Estimated by a model fitted to DFT

| crystal | space group | case | theory | remark | result |
|---|---|---|---|---|---|
| h-boron nitride | #194 | pair made of a potassium interstitial and a carbon atom occupying a boron lattice site | ML-DFT-HSE06 | - | Eb for C_B[+] + K_i[+] ⇌ (C_B-K_i)[2+] (positive means attraction) -1.09 eV |
| wurtzite gallium(III) nitride | #186 | pair made of a lithium interstitial and a missing gallium atom | ML-estimated DFT-HSE06 | - | Eb for v_Ga[-] + Li_i[+] ⇌ (v_Ga-Li_i)[0] (positive means attraction) 1.84 eV |
| Si2N2O (disilicon dinitride oxide) | #36 | pair made of a missing oxygen atom and a chlorine atom occupying an oxygen lattice site | ML-estimated DFT-HSE06 | - | Eb for Cl_O[-] + v_O[0] ⇌ (Cl_O-v_O)[-] (positive means attraction) 0.41 eV |
| 3C-SiC | F-43m | interstitial Co next to interstitial N | ML-predicted DFT-HSE06 | - | Eb for neutral defects (positive means attraction) 2.06 eV |
| zircon-type hafnium orthosilicate | - | pair made of a fluorine interstitial and a tellurium atom occupying an oxygen lattice site | surrogate DFT-HSE06 | shallow levels aren't counted | transition level ε(-/3-) measured from the VBM 6.95 eV |
| cubic diamond (carbon) | - | pair made of a lithium interstitial and a substitutional indium impurity | ML-predicted DFT-HSE06 | - | Eb for Fermi level at the conduction band minimum (positive means attraction) 1.37 eV |
| alpha-aluminum oxide | #167 | pair made of a hafnium atom occupying an aluminum lattice site and a copper atom occupying an aluminum lattice site | ML-predicted DFT-HSE06 | - | Eb for Cu_Al[2-] + Hf_Al[-] ⇌ (Cu_Al-Hf_Al)[3-] (positive means attraction) 0.09 eV |
| hexagonal lanthana | #164 | pair made of a hydrogen interstitial and a rhenium atom occupying a lanthanum lattice site | estimated DFT-HSE06 | shallow levels aren't counted | transition level ε(+/0) measured from the VBM 3.41 eV |
| diamond-cubic Ge | Fd-3m | F on Ge's site next to interstitial Cu | ML-estimated DFT-HSE06 | - | Eb for F_Ge[-] + Cu_i[+] + e⁻ ⇌ (F_Ge-Cu_i)[-] (positive means attraction) 1.21 eV |
| zinc-blende ZnSe | - | pair made of a manganese atom occupying a zinc lattice site and a carbon atom occupying a selenium lattice site | ML-predicted DFT-HSE06 | - | Eb for C_Se[0] + Mn_Zn[0] ⇌ (C_Se-Mn_Zn)[0] (positive means attraction) 0.8 eV |
| ordered crystalline IGZO | - | titanium diffusing interstitially, charge state +3 | ML-predicted DFT-HSE06 | - | migration barrier 1.35 eV |
| zinc-blende gallium(III) phosphide | - | oxygen–vacancy pair moving on the phosphorus sublattice, charge state 0 | ML-DFT-r2SCAN | - | migration barrier 2.65 eV |
| m-hafnia | - | pair made of an arsenic atom occupying an oxygen lattice site and an arsenic atom occupying a hafnium lattice site | surrogate DFT-HSE06 | shallow levels aren't counted | transition level ε(2-/4-) measured from the VBM 5.18 eV |
| silicon-I | - | pair made of a chromium interstitial and a substitutional sulfur impurity | ML-DFT-HSE06 | - | Eb for S_Si[0] + Cr_i[0] ⇌ (S_Si-Cr_i)[0] (positive means attraction) 1.4 eV |
| antiferrodistortive STO | - | pair made of a calcium atom occupying a titanium lattice site and a boron atom occupying a titanium lattice site | ML-predicted DFT-HSE06 | shallow levels aren't counted | transition level ε(-/3-) measured from the VBM 1.14 eV |
| tetragonal zirconium dioxide | - | boron–vacancy pair moving on the zirconium sublattice, charge state -5 | ML-predicted DFT-HSE06 | - | migration barrier 2.3 eV |
| beta-silicon nitride | - | pair made of a lanthanum atom occupying a silicon lattice site and a calcium atom occupying a silicon lattice site | ML-predicted DFT-HSE06 | - | Eb for Ca_Si[0] + La_Si[0] ⇌ (Ca_Si-La_Si)[0] (positive means attraction) 1.31 eV |
| zinc-blende ZnS | - | pair made of a vanadium interstitial and a hydrogen interstitial | ML-predicted DFT-HSE06 | - | Eb for Fermi level at the conduction band minimum (positive means attraction) 0.78 eV |
| wurtzite ZnO | P63mc | Cu on Zn's site next to interstitial Cr | ML-predicted DFT-HSE06 | - | Eb for Cu_Zn[0] + Cr_i[+] ⇌ (Cu_Zn-Cr_i)[+] (positive means attraction) 0.93 eV |
| 2H-tungsten diselenide | #194 | pair made of a niobium atom occupying a tungsten lattice site and an arsenic atom occupying a selenium lattice site | estimated DFT-HSE06 | - | Eb for Fermi level at the conduction band minimum (positive means attraction) -0.71 eV |
| zinc-blende Si0.5Ge0.5 | #216 | pair made of an antimony atom occupying a germanium lattice site and a nitrogen atom occupying a germanium lattice site, an ordered alloy | surrogate DFT-HSE06 | - | Eb for neutral defects (positive means attraction) 1.07 eV |
| ordered Hf0.5Zr0.5O2 | #7 | pair made of a zinc atom occupying a hafnium lattice site and a lanthanum atom occupying a zirconium lattice site, an ordered alloy | ML-DFT-HSE06 | - | Eb for La_Zr[+] + Zn_Hf[+] ⇌ (La_Zr-Zn_Hf)[2+] (positive means attraction) 1.08 eV |
| cubic yttria | - | pair made of a sodium atom occupying an yttrium lattice site and a calcium atom occupying an yttrium lattice site | ML-DFT-HSE06 | shallow levels aren't counted | transition level ε(-/2-) measured from the VBM 1.51 eV |
| zinc-blende indium(III) phosphide | - | palladium diffusing interstitially, charge state +2 | ML-estimated DFT-r2SCAN | - | migration barrier 0.82 eV |
| CaF2 | Fm-3m | Mo on Ca's site next to Ta on Ca's site | ML-DFT-HSE06 | - | Eb for neutral defects (positive means attraction) 1.22 eV |
| wurtzite aluminum nitride | - | pair made of a carbon interstitial and a tin atom occupying an aluminum lattice site | ML-estimated DFT-HSE06 | - | Eb for neutral defects (positive means attraction) 2.15 eV |
| 2H-tungsten disulphide | #194 | pair made of an yttrium atom occupying a tungsten lattice site and a boron atom occupying a tungsten lattice site | surrogate DFT-HSE06 | - | Eb for B_W[0] + Y_W[0] ⇌ (B_W-Y_W)[0] (positive means attraction) 1.49 eV |
| beta-gallium(III) oxide | #12 | pair made of a missing gallium atom and an yttrium atom occupying a gallium lattice site | ML-predicted DFT-HSE06 | - | Eb for neutral defects (positive means attraction) 0.61 eV |
| sphalerite zinc telluride | - | pair made of a lithium interstitial and a missing zinc atom | ML-predicted DFT-HSE06 | - | Eb for v_Zn[-] + Li_i[+] ⇌ (v_Zn-Li_i)[0] (positive means attraction) 0.63 eV |
| bixbyite indium(III) oxide | - | tungsten diffusing interstitially, charge state +2 | surrogate DFT-HSE06 | - | migration barrier 1.82 eV |
| rutile stannic oxide | - | iron–vacancy pair moving on the tin sublattice, charge state 0 | estimated DFT-HSE06 | - | migration barrier 3.24 eV |
| fcc nickel | - | sodium–vacancy pair moving on the nickel sublattice | surrogate DFT-r2SCAN | - | migration barrier 1.43 eV |